Machine-learning estimates, not calculations

formula  system  functional  result
2H-WS2  Ca on the W site paired with a Be atom at an interstitial site  ML-HSE06  Fermi-level-dependent binding energy at the valence band's top 1.62 eV
wurtzite AlN  C_Al-Mn_Al pair  ML-HSE06  equilibrium binding energy at the valence band's top -0.43 eV